Surrogate-model predictions

crystal  method  remark  W$_{sep}$ [J m-2]
cubic VH$_2$(111)/tetragonal RbAgO(101) interface  ML-estimated r2SCAN+rVV10  this method failed a lab check: work of separation  0.31
tetragonal MgF$_2$(110)/trigonal SrMg$_2$N$_2$(0001) interface  ML-estimated r2SCAN+rVV10  -  0.67
Hf(0001) coating on YB$_2$(10$\bar{1}$1) (aluminium diboride structure)  ML-estimated r2SCAN+rVV10  this method has passed no lab check, and failed one on pairs that react  3.05
Pm-3m PdCu3(100) on I-4 ZnIn2Se4(001)  ML-estimated r2SCAN+rVV10  this method failed a lab check: work of separation  1.58
cubic Co$_2$MnSi(111)/hexagonal Ti$_2$InN(0001) interface  ML-estimated r2SCAN+rVV10  -  4.72
cubic ScPtSb(110)/tetragonal NaMgAs(001) interface  ML-estimated r2SCAN+rVV10  -  0.68
cubic Nb$_3$Ge(100)/hexagonal LaCu$_2$(0001) interface  ML-estimated r2SCAN+rVV10  -  3.61
fcc Cu(100)/tetragonal Ba$_4$As$_2$O(001) interface  ML-estimated r2SCAN+rVV10  this method failed a lab check: work of separation  1.17